## BaMo2Se2O11 (space group P1, No. 1)
ML-GW (G0W0@r2SCAN) results
estimated band-gap energy: 4.92 eV

## SrGa10O16 (space group R3m, No. 160)
ML-HSE06 results
estimated band-gap energy: 4.06 eV

## ZnTiSb2Br12 (space group P3, No. 143)
ML-DD-r2SCANH with spin-orbit coupling results
estimated band-gap energy: 2.99 eV

## KBaMnUO6 (space group R-3, No. 148)
ML-HSE06 results
estimated band-gap energy: 2.31 eV

## Eu2B2O5 (space group P21/c, No. 14)
ML-HSE06 results
estimated band-gap energy: 2.08 eV

## Mg3AlV2O9 (space group P-3m1, No. 164)
ML-HSE06 results
estimated band-gap energy: 1.12 eV

## CsLaFeZr6Cl18 (space group P-31c, No. 163)
ML-HSE06 results
estimated band-gap energy: 2.22 eV

## Ba7Ti2Ge2PbO14 (space group Pc, No. 7)
ML-DD-r2SCANH with spin-orbit coupling results
estimated band-gap energy: 3.42 eV

## La2MgZrO6 (space group P21/c, No. 14)
ML-HSE06 results
estimated band-gap energy: 6.01 eV

## KPuS2 (space group R-3m)
ML-HSE06 results
estimated band-gap energy: 2.11 eV

## Y5BaTe5 (space group C2/m, No. 12)
ML-HSE06 results
estimated band-gap energy: 0.00 eV

## C24H34RuCl2O10 (space group P-1, No. 2)
ML-HSE06 results
estimated band-gap energy: 3.24 eV

## La3Ir2Br7O4 (space group P21/c)
ML-HSE06 results
estimated band-gap energy: 2.79 eV

## FeGeP3O11 (space group R-3c, No. 167)
ML-HSE06 results
estimated band-gap energy: 4.30 eV

## CH4KO7P2Y (space group P21/c, No. 14)
ML-HSE06 results
estimated band-gap energy: 7.31 eV

## LiCu2C3S3N3 (space group I-4)
ML-HSE06 results
estimated band-gap energy: 3.52 eV